Estimates, from a fitted model

Each compound, then its ML-estimated volume per atom [Å³]
F₃FeH₃N, 9.4
Al₃La₃O₁₂Sc₂ [Ia3̄d, No. 230], 12.6
Ag₆In₂Rb₆Te₁₅Zr₃, 33
Nd7PSe8O4, 22
Au₃C₁₅F₁₅LaN₉, 16.1
Be₂CO₇Y₂, 10.8
Br₃Cl₄CsTc₃, 29
Al3Cu2Si3H3O14, 9.7
CdHg₂O₆W, 14.1
Li18HfP2C6O2F4, 10.8
CdCr₄NiO₈, 10.7
InBrS, 27
C₈H₈Cl₂CdI₂S₂, 16.3
Ge₃K₂Pr₂, 30
PbC₂SH₅ClO₆, 11.6
BaGa1.2Al2.8Se7, 26
H₁₄IrC₁₆Se₂, 11.3
F12Au2C6N3Cl6 [P21/c], 17.0
B₃HN₁₂Pt₃Sr₁₀, 16.5
YbCd2, 26
AlAsNi₅, 12.0
C5HFOCl [P21/c], 13.0
I₅PtTl₃, 36
Al₁₄LiMg₅O₂₈Ti, 9.5
AsSrFO2, 15.4
H₆SeI₂C₆, 15.2
GeOZr₃, 16.8
HoKSe₃Zn, 27
AsMo₂S₄, 19.2
SbHS7F6, 19.4
MgSn₃, 26
CN₄S₄Y₂, 18.0